Estimates, from a fitted model

For each compound: ML-estimated electron effective mass [m_e]; ML-estimated total thermal conductivity [W/(m K)]
Bi2Rh2Se7Hg: 0.32 0.78
Al0.06Fe1.94O3: 8.0 9.3
ordered Br₂.₅Cl₀.₅Pb: 0.80 0.388
HgEr₂O₄: 1.0 2.68
NiTeCO6: 0.74 5.6
Zn₂Si: 0.29 8.5
Nd₀.₀₆₆Cd₁.₄₅In₁.₀₃₄Sn₀.₄₅O₄: 0.21 3.43
Ca₀.₉₄La₀.₀₆SnO₃: 0.43 3.87
KSe: 0.47 1.10
CdLiAs: 0.061 4.37
Mg₀.₄₇Cu₀.₅₃Ti₂O₅: 3.4 2.63
Cd₁.₁₅Tm₀.₀₈₅In₁.₆₁₅Sn₀.₁₅O₄: 0.23 3.94
InAs₀.₂₈P₀.₇₂: 0.061 18.0
AgSm₅S₈: 1.0 1.24
Rb6ZnSe4: 0.32 0.85
SnSe₃O₁₀: 0.69 2.49
Cd1.45Al1.1Sn0.135Si0.315O4: 0.40 2.65
MgGeAs₂: 0.10 8.4
MgAs₂: 0.28 3.98
Ba₃SiBr₂ [Fddd]: 0.48 0.74
GeN: 0.45 51
GaInCd₃O₆: 0.20 7.7
CsNaTe: 0.28 0.72
InScZnO4: 0.33 9.9